Within ML-PBEsol+U, LiPu2Mn3Ni2O10 in Pna21 is found to have a clamped-ion dielectric permittivity ε(∞) of 6.56.

Zr2MnO6 in Pbcn was studied in ML-r2SCAN+U and HSE06, where its clamped-ion dielectric permittivity ε(∞) equals 5.46.

Within ML-HSE, CuLi5O3 in Cccm is found to have a clamped-ion dielectric permittivity ε(∞) of 3.38.

Within ML-r2SCAN and r2SCAN+rVV10, AlGaLi2Se4 in I-4 is found to have a clamped-ion dielectric permittivity ε(∞) of 4.97.

URa3O6 in R-3 was studied in ML-r²SCAN, where its electronic contribution to the dielectric constant from r2SCAN equals 3.76.

Within ML-HSE, BaGaBO3F2 in P-62c is found to have a clamped-ion dielectric permittivity ε(∞) of 2.73.

Ga10Zr4Mg3O26 in P-43m was studied in ML-r²SCAN, where its electronic contribution to the dielectric constant from r2SCAN equals 3.90.

Within ML-r2SCANh, vanadium(V) oxide in P2_1/m is found to have a clamped-ion dielectric permittivity ε(∞) of 5.50.

AlNiF6 in P-1 was studied in ML-r2SCAN+U and HSE06, where its clamped-ion dielectric permittivity ε(∞) equals 2.61.

Within ML-r2SCAN and r2SCAN+rVV10, PdHg7Ag16Ge8S32 in P1 is found to have a clamped-ion dielectric permittivity ε(∞) of 7.91.

Within ML-HSE, thallium(III) fluoride in Pnma is found to have a clamped-ion dielectric permittivity ε(∞) of 3.17.

Cs3ScP2O8 in P-3m1 was studied in ML-r²SCAN, where its clamped-ion dielectric permittivity ε(∞) equals 2.93.

calcium telluride in P4_2nm was studied in ML-HSE, where its clamped-ion dielectric permittivity ε(∞) equals 5.58.

Zn9Li6N8 in Imm2 was studied in ML-r2SCANh, where its clamped-ion dielectric permittivity ε(∞) equals 6.23.

AlIn2F9 in P321 was studied in ML-HSE, where its clamped-ion dielectric permittivity ε(∞) equals 2.02.

Within ML-HSE, NbAlBa4O8 in Cmmm is found to have a clamped-ion dielectric permittivity ε(∞) of 3.99.

Within ML-r²SCAN, BaGeZr2O6 in R3 is found to have an electronic contribution to the dielectric constant from r2SCAN of 4.66.

Within ML-HSE, Al11ZnLaO19 in P6_3mc is found to have a clamped-ion dielectric permittivity ε(∞) of 3.22.

Within ML-HSE, KVO5S in P2_12_12_1 is found to have a clamped-ion dielectric permittivity ε(∞) of 2.68.

Within ML-HSE, BaLiInSe3 in P-1 is found to have a clamped-ion dielectric permittivity ε(∞) of 5.32.

PdTl4I6 in P4/mnc was studied in ML-HSE06, on the structure from r2SCAN+rVV10, where its ion-clamped dielectric constant from the HSE06 hybrid functional equals 6.49.

La9Al5S21 in R3 was studied in ML-HSE, where its clamped-ion dielectric permittivity ε(∞) equals 5.80.

Within ML-HSE, MnNiP2O7 in I4_1/amd is found to have a clamped-ion dielectric permittivity ε(∞) of 3.03.

Within ML-r²SCAN, LiNdGe2O6 in C2/c is found to have a clamped-ion dielectric permittivity ε(∞) of 3.27.